Surrogate-model predictions

Formula & System & Functional & Result \\
\hline
corundum (Al2O3) & Ga_Al-Li_Al complex & estimated HSE06 & complex binding energy for total charge +1 0.05 eV \\
anatase (TiO2) & extra H atom between lattice sites adjacent to Se on the O sublattice & estimated HSE06 & pair binding energy at total charge +3 -0.01 eV \\